AlAgTlLiSe4 in I-4 by ML-DD-r²SCANH with spin-orbit coupling -> predicted band gap 1.71 eV